Wherever a method is named below, the value is a machine-learned estimate of what it would give, not a calculation or measurement. Some random noise has been added.

The surrogate HSE pair binding energy for neutral defects (energy released on pairing) for Cl_i-Si_O in wurtzite ZnO (No. 186) is about 3.87 eV.
Our surrogate HSE estimate of the binding energy of the complex (isolated defects minus complex) for neutral pair from neutral constituents for interstitial Nb next to interstitial Ta in zinc-blende GaP (F-43m) is 1.30 eV.
The surrogate HSE data give the pairing energy for neutral defects (energy cost of separating the pair) for the Na-Mg pair ($\mathrm{Na_{i}}$–$\mathrm{Mg_{Hf}}$) in ferroelectric orthorhombic hafnium(IV) oxide as 5.5 eV.
In this work, the complex binding energy for neutral defects (energy cost of separating the pair) for the Mn-Hf pair (Mnᵢ–Hf_{Ti}) in antiferrodistortive strontium titanate at the surrogate HSE level is 0.6 eV.
For As on Se's site next to Sb on Se's site in 2H-WSe2 (P63/mmc), the surrogate HSE complex binding energy (neutral pair from neutral constituents, positive if bound) is about 0.6 eV.
Using surrogate HSE, we find that the E_bind (neutral pair from neutral constituents, isolated defects minus complex) for a Mn interstitial next to a B interstitial (Mnᵢ–Bᵢ) in hexagonal lanthanum sesquioxide is about 2.19 eV.
For Ti in an interstitial position neighboring W in an interstitial position in zincblende InP, surrogate HSE gives the binding energy for neutral pair from neutral constituents (energy released on pairing) as about 1.4 eV.
For the Mn–Ag complex (Mn_i–Ag_i) in tetragonal HfSiO4 (I41/amd, #141), the surrogate HSE E_bind (> 0 is attractive) for neutral defects is about 0.4 eV.
Method: surrogate HSE; property: binding energy of the complex (> 0 is attractive) for neutral defects; structure: the Zr–Ta complex (Zr$_{\mathrm{i}}$–Ta$_{\mathrm{Sn}}$) in rutile SnO$_{2}$ (P4$_{2}$/mnm); value: about -0.13 eV.
The surrogate HSE pairwise binding energy for a defect pair in single-layer WS2 with Sb substituting for W next to a vacant S site (remark: all defects neutral) is 1.83 eV.
Modelling Be incorporated on the W sublattice adjacent to Mg incorporated on the W sublattice (Be_W–Mg_W) in 2H-S2W (P6_3/mmc) with surrogate HSE, one finds that the association energy (energy cost of separating the pair) for neutral pair from neutral constituents is 0.9 eV.
The association energy (energy cost of separating the pair) for neutral pair from neutral constituents that surrogate HSE assigns to Au on Si's site next to interstitial vanadium in α-quartz SiO2 (P3221) is about 8.7 eV.
Checked the surrogate HSE pair binding energy for neutral pair from neutral constituents (> 0 is attractive) for germanium replacing boron complexed with titanium in an interstitial position in h-boron nitride and got 2.3 eV.
The surrogate HSE prediction for the E_b for neutral pair from neutral constituents (positive = bound) of a pair made of C in an interstitial position and a Br dopant on an O site in tetragonal SrTiO3 is 1.93 eV.
For a system consisting of the (V_O + Ta_Zr) complex in zircon (ZrSiO4), the surrogate HSE binding energy E_b (positive = bound) for neutral pair from neutral constituents is 0.3 eV.
Checked the surrogate HSE binding energy (positive if they attract) (between neutral defects) for Ga on B's site next to H on As's site in cubic BAs (F-43m) and got 1.4 eV.
The surrogate HSE result for the pairing energy (neutral defects, positive = bound) of the (Ta$_\text{i}$ + C$_\text{Ce}$) complex in ceria (CeO$_2$) (Fm-3m) is 6.0 eV.
At the surrogate HSE level, the binding energy (positive if they attract) (between neutral defects) for N on Te's site next to Sr on Cd's site in zinc-blende CdTe (F-43m) is 1.2 eV.
